crystal	symmetry	system	theory	result
CaNb$_2$S$_4$	Pbcn	temperature: 300	ML-r2SCAN	κ$_L$ (avg., isotopically pure, 300 K, r2SCAN-BTE) 9.4 W/mK
Mg$_2$SiRu$_2$S$_5$	P1	at 300 K	ML-r2SCAN	isotopically pure lattice thermal conductivity 7.6 W/mK
AgCd$_2$GaS$_4$	I$\bar{4}$2m	at 300 K	ML-r2SCAN	isotopically pure lattice thermal conductivity 2.18 W/mK
BeSi2O5	P2/c	at 300 K	ML-r2SCAN+U	isotopically pure lattice thermal conductivity 10.0 W/mK
Hf$_5$O$_9$S	Pca2$_1$	at 300 K	ML-r2SCAN	isotopically pure lattice thermal conductivity 5.2 W/mK
Mg$_{15}$MnS$_{16}$	Im$\bar{3}$m	temperature: 300	ML-r2SCAN	κ$_L$ (avg., isotopically pure, 300 K, r2SCAN-BTE) 8.7 W/mK
PdV$_2$O$_6$	P4$_2$/mnm	at 300 K	ML-r2SCAN	isotopically pure lattice thermal conductivity 6.5 W/mK
Na$_2$B$_2$Te$_3$Se	C2	-	ML-r2SCAN	κ$_L$ (avg., isotopically pure, 300 K, r2SCAN-BTE) 0.63 W/mK